Surrogate-model predictions

Within ML-predicted HSE06, the Be_Al-K_Al pair in α-Al2O3 in R-3c is found to have a reaction energy gain for Be_Al(0) + K_Al(0) → Be_Al–K_Al(0) of 1.77 eV.

Within ML-DFT-HSE06, nitrogen at a substitutional site next to vanadium at an interstitial site in c-elemental silicon is found to have a binding energy for Fermi level in the middle of the gap (positive = bound) of 1.91 eV.

Within ML-estimated HSE06, Li at an interstitial site and Lu on the Hf sublattice on neighbouring sites in HfO2 in Pca21 is found to have a E_B (neutral) of 5.3 eV.

A Cu interstitial next to interstitial F in monoclinic ZrO2 in P21/c was studied in estimated HSE06, where its binding energy (positive if they attract) (Fermi level at the conduction band's bottom) equals 0.23 eV.

Within ML-predicted HSE06, a complex of Na at an interstitial site and Al at a site normally held by Si at nearest-neighbour separation in orthorhombic Si2N2O is found to have a pair binding energy (Al_Si(0) + Na_i(+1) → Al_Si–Na_i(+1)) of 0.39 eV.

An extra Co atom between lattice sites in the first coordination shell of substitutional Ta on the Ga site in monoclinic Ga2O3 was studied in ML-predicted HSE06, where its binding energy, neutral complex from neutral partners equals 0.18 eV.

The Sb_Ge substitutional defect next to a single Fe interstitial in alpha-Ge was studied in ML-predicted HSE06, where its binding energy (attraction positive) for Sb_Ge(+1) + Fe_i(+1) → Sb_Ge–Fe_i(+2) equals -0.28 eV.

Within ML-estimated HSE06, sodium in place of one hafnium atom next to a hydrogen interstitial in zircon-type HfSiO4 is found to have a Fermi-level-dependent binding energy at the conduction band's bottom of -0.87 eV.

Within ML-estimated HSE06, an interstitial F atom in the first coordination shell of the O_i defect in wurtzite GaN is found to have a E_B (neutral) of 1.31 eV.

Within surrogate HSE06, the Hf_Ge-O_i pair in zinc-blende SiGe in F-43m (an ordered alloy) is found to have a pair binding energy (Hf_Ge(0) + O_i(0) → Hf_Ge–O_i(0)) of 0.6 eV.

A single Cd atom replacing Ge directly beside a vacant Ge site in quartz-type GeO2 was studied in ML-predicted HSE06, where its binding energy (attraction positive) for Cd_Ge(-2) + v_Ge(0) → Cd_Ge–v_Ge(-2) equals 1.61 eV.

The Be interstitial with Zr occupying one Zn site as its nearest neighbour in InGaZnO4 in P2/m (an ordered alloy) was studied in estimated HSE06, where its E_B (neutral) equals -0.7 eV.